Estimates for ideal, clean interfaces

ScRh3(111) (Pm-3m)/MgAl2O4(111) (Fd-3m); ML-estimated r²SCAN+rVV10 (remark: this method failed a lab check: work of separation); work of separation W_sep 3.03 J/m2
P4mm PbTiO3(100) on P-3m1 La2O2Se(0001); ML-estimated r²SCAN+rVV10; work of separation W_sep 1.72 J/m2
GaSb(100) (F-43m)/CaSe(100) (Fm-3m); ML-estimated r²SCAN+rVV10; work of separation W_sep 0.69 J/m2
YPd3(110) (Pm-3m)/Pr2O2Te(103) (I4/mmm); ML-estimated r²SCAN+rVV10 (remark: this method failed a lab check: work of separation); work of separation W_sep 1.74 J/m2
Li(110) (Im-3m)/Hf(10-10) (P63/mmc); ML-estimated r²SCAN+rVV10; work of separation W_sep 1.79 J/m2
Ni(111) on PdSi(011) (MnP structure); ML-estimated r²SCAN+rVV10 (remark: this method has passed no lab check, and failed one on pairs that react); work of separation W_sep 3.63 J/m2
YB2(11-20) (P6/mmm)/CaSnO3(01-12) (R-3); ML-estimated r²SCAN+rVV10 (remark: this method failed a lab check: work of separation); work of separation W_sep 2.03 J/m2
TiAl3(112) (I4/mmm)/HfIr3(100) (Pm-3m); ML-estimated r²SCAN+rVV10; work of separation W_sep 5.5 J/m2